Wherever a method is named below, the value is a machine-learned estimate of what it would give, not a calculation or measurement. Some random noise has been added.

In the case of Cu(111) on paratellurite-type TeO₂(101) with B impurities at 5.8e14 cm⁻² where the two meet (remark: not checked against measurements), the relaxed separation work from surrogate r2SCAN meta-GGA is about 0.35 J/m2.
For reference, the surrogate r2SCAN+rVV10 relaxed adhesion energy (work per area to split the interface, minimized over which surface keeps the impurity) for the In(101)/MoSi-ended A15-type Mo₃Si(001) interface with Cr impurities at 1.3e15 cm⁻² (remark: this method has passed no lab check, and failed one on pairs that react) is 3.3 J/m2.
What does surrogate r2SCAN meta-GGA give for the film-substrate work of separation (including relaxation, with the impurity remaining on the surface where it is more stable) of a film of Ag(001) on paratellurite-type TeO₂(101) with Cl at 10.4 atoms per nm² at the interface (remark: not checked against measurements)? 0.1 J/m2.
Density functional theory with surrogate r2SCAN+rVV10 puts the work of separation (relaxed separated slabs minus the joined interface, per unit area, with the impurity on its preferred side) for the NiAl(110)/B-ended aluminium diboride-type ZrB₂(0001) boundary decorated with 0.62 ML of O (remark: this method has passed no lab check, and failed one on pairs that react) at 1.3 J/m2.
Surrogate r2SCAN+rVV10 puts the impurity-modified work of separation for rhenium diboride-type ReB₂(101̄0) covered first with C at 1 monolayer coverage and then with Au(001) (remark: this method has passed no lab check, and failed one on pairs that react) at 1.3 J/m2.
The association energy (neutral pair from neutral constituents, positive = bound) obtained with surrogate HSE06 hybrid DFT for the complex formed by titanium at an interstitial site and a substitutional chlorine dopant (Ti_i–Cl_Ge) in Ge is 2.31 eV.
Modelling a Se–As defect pair (Se_Si–As_Si) in diamond cubic Si with surrogate HSE06 hybrid DFT, one finds that the binding energy (positive if they attract) (between neutral defects) is 0.31 eV.
